Calculated results with some random noise added

| crystal | space group | case | method | remark | result |
|---|---|---|---|---|---|
| monoclinic HfO2 | P21/c | Al on Hf's site next to Ta on Hf's site | approximate HSE06 | - | binding energy (positive if they attract) (Fermi level at mid-gap) 0.01 eV |
| 3C-SiC | F-43m | silicon–carbon divacancy | approximate HSE06 | v_Si can rearrange into a lower defect | binding energy (positive if they attract) (between neutral defects) 4.33 eV |
| wurtzite GaN | P63mc | O on N's site next to Si on Ga's site | approximate HSE06 | - | transition level above valence band (+2/0) 3.28 eV |
| B4 ZnO | - | complex of oxygen-site nitrogen and zinc-site lithium | approximate HSE06 | the host may rearrange around Li_Zn–N_O(+2) | transition level above valence band (+2/-1) 1.1 eV |
| α-Al2O3 | R-3c | complex of an aluminum-site vacancy and aluminum-site magnesium | approximate HSE06 | Mg_Al–v_Al(+2) can rearrange into a lower defect; the host may rearrange around Mg_Al–v_Al(+2); Mg_Al–v_Al(+1) can rearrange into a lower defect; the host may rearrange around Mg_Al–v_Al(+1); Mg_Al–v_Al can rearrange into a lower defect | transition level above valence band (+2/+1) 0.03 eV |
| quartz (SiO2) | P3_221 | complex of potassium at an interstitial site and silicon-site hafnium | approximate HSE06 | the host may rearrange around Hf_Si–K_i(-1) | transition level below conduction band (+1/-1) 2.09 eV |
| beta-Si3N4 | - | silicon–nitrogen divacancy | approximate HSE06 | v_Si can rearrange into a lower defect | binding energy (positive if they attract) (v_N(+1) + v_Si(0) → v_N–v_Si(+1)) 3.51 eV |
| diamond cubic Si | - | vanadium at an interstitial site | approximate HSE06 | - | transition level above valence band (+2/+1) 0.23 eV |
| bcc Ta | - | diffusion of tantalum-site ruthenium via tantalum vacancies | approximate r2SCAN | - | migration barrier (in all three dimensions) 1.94 eV |
| 2H-MoS2 | P63/mmc | Se on S's site next to a vacancy of Mo | approximate HSE06 | - | transition level above valence band (-1/-2) 0.65 eV |
| bixbyite Sc2O3 | - | zirconium interstitial migration, +4 charge state | approximate r2SCAN | - | migration barrier (in all three dimensions) 2.66 eV |
| wurtzite AlN | - | complex of a nitrogen-site vacancy and aluminum-site calcium | approximate HSE06 | - | binding energy (positive if they attract) (between neutral defects) 4.51 eV |
| monoclinic ZrO2 | P2_1/c | complex of zirconium-site hafnium and oxygen-site chlorine | approximate HSE06 | - | binding energy (positive if they attract) (between neutral defects) -0.03 eV |
| beta-Ga2O3 | C2/m | C on O's site next to interstitial H | approximate HSE06 | - | binding energy (positive if they attract) (between neutral defects) 1.51 eV |
| zinc-blende GaAs | F-43m | B on Ga's site next to a vacancy of As | approximate HSE06 | the host may rearrange around B_Ga–v_As(-1); B_Ga–v_As can rearrange into a lower defect; v_As can rearrange into a lower defect | binding energy (positive if they attract) (B_Ga(0) + v_As(-1) → B_Ga–v_As(-1)) -0.03 eV |
| rutile SnO2 | P4_2/mnm | complex of tin-site indium and tin-site indium | approximate HSE06 | - | transition level above valence band (-1/-2) 1.46 eV |
| tungstenite (WS2) | P6_3/mmc | complex of a sulfur-site vacancy and tungsten-site molybdenum | approximate HSE06 | - | transition level above valence band (0/-1) 0.74 eV |
| zinc-blende Si0.5Ge0.5 | F-43m | complex of fluorine at an interstitial site and fluorine at an interstitial site, an ordered alloy | approximate HSE06 | F_i–F_i(0) can rearrange into a lower defect; F_i can rearrange into a lower defect | binding energy (positive if they attract) (between neutral defects) 2.11 eV |
| monoclinic ordered Hf0.5Zr0.5O2 | Pc | complex of hafnium-site tungsten and hafnium-site silicon, an ordered alloy | approximate HSE06 | - | transition level below conduction band (+1/0) 1.34 eV |
| cuprite Cu2O | - | beryllium interstitial migration, +2 charge state | approximate r2SCAN | In r2SCAN a form with the displaced host atom further from the guest, or the host further rearranged, lies up to 0.1 eV below the lowest compact form; The lowest form's or the saddle's largest moves, in the smaller cell and then in HSE06, add up to over 0.8 Å, so HSE06's value is less sure | migration barrier (in all three dimensions) 0.4 eV |
| monoclinic ZnGaInO4 | P2/m | complex of zinc-site magnesium and oxygen-site fluorine, an ordered alloy | approximate HSE06 | - | binding energy (positive if they attract) (Fermi level at mid-gap) -0.11 eV |